Approximate values from a learned model for possibly hypothetical materials

ML-r2SCAN run on Ti6AlSn [Pm-3], (201) surface finished: surface energy γ = 1.85 J/m^2